Output of a DFT surrogate (not first-principles results).

We ran ML-DFT-r2SCAN on H₅C₄NO₂ (space group P1̄, no. 2) and found that its electron mass (along c) is 2.9 m_e.

When Fr₃Sr₂F₇ (space group I4/mmm, no. 139) is calculated with ML-DFT-r2SCAN, the electron mass (along c) is 0.49 m_e.

We ran ML-r2SCAN+U+rVV10 on Cs3MnCl5 (space group I4/mcm) and found that its electron mass (along c) is 12.4 m_e.

When Li₂SrPbO₄ (space group I4̄2m, no. 121) is calculated with ML-DFT-r2SCAN, the electron mass (along c) is 0.49 m_e.

When Co₃O₂F₄ (space group P1̄, no. 2) is calculated with ML-r2SCAN+U, the electron mass (along c) is 8.1 m_e.

When KHoSe₂ (space group R3̄m, no. 166) is calculated with ML-r2SCAN+rVV10, the electron mass (along c) is 0.69 m_e.

We ran ML-DFT-r2SCAN on Li₃Ce₂AgS₆ (space group C2/m, no. 12) and found that its electron mass (along c) is 24.6 m_e.

When BaMnH₃Br (space group P3m1, no. 156) is calculated with ML-DFT-r2SCAN, the electron mass (along c) is 2.18 m_e.